{"formula": "IrLi2H3", "sg": "Immm, no. 71", "xc": "ML-r2SCAN meta-GGA", "bulk modulus [GPa]": 73}
{"formula": "AlMg3Ca2", "sg": "R-3m, no. 166", "xc": "ML-r2SCAN meta-GGA", "bulk modulus [GPa]": 37}
{"formula": "CoCr3Te6", "sg": "P-31m", "xc": "ML-r2SCAN+rVV10", "bulk modulus [GPa]": 52}
{"formula": "Zn2Ca4Ge9O24", "sg": "F-43m, no. 216", "xc": "ML-r2SCAN meta-GGA", "bulk modulus [GPa]": 153}
{"formula": "Ta2SrSe6", "sg": "C2/m, no. 12", "xc": "ML-r2SCAN+rVV10", "bulk modulus [GPa]": 29}
{"formula": "Mn6PdSi6", "sg": "P6/mmm, no. 191", "xc": "ML-r2SCAN meta-GGA", "bulk modulus [GPa]": 163}
{"formula": "SrZrPd6", "sg": "P4/mmm", "xc": "ML-r2SCAN meta-GGA", "bulk modulus [GPa]": 126}
{"formula": "Pd2Ni10Sc8Ca3S9", "sg": "C222, no. 21", "xc": "ML-r2SCAN meta-GGA", "bulk modulus [GPa]": 105}